Estimated by a model fitted to DFT

We ran ML-predicted r2SCAN on interstitial Ti carrying total charge +3 in Y2O3 (bixbyite) and found that its migration enthalpy is 1.95 eV.